Estimated by a model fitted to DFT

A S atom occupying an O lattice site complexed with a Ca atom occupying an Al lattice site (S_O–Ca_Al) in sapphire (aluminum oxide) was studied in surrogate HSE06 (remark: shallow levels aren't counted), where its transition level below conduction band (+3/+1) equals 6.58 eV.

Within surrogate HSE06, a Ti atom occupying a Si lattice site complexed with a Sn atom occupying a Si lattice site (Ti_Si–Sn_Si) in β-silicon nitride (remark: shallow levels aren't counted) is found to have a transition level below conduction band (0/-1) of 2.21 eV.